ML estimates for possibly hypothetical materials (not simulated directly):

triclinic Si6H12N10O3 (P-1); ML-r2SCAN+rVV10; estimated VBM–CBM gap 4.99 eV
V6NiSn2O18 (P-43m); ML-r2SCAN+U; estimated VBM–CBM gap 1.34 eV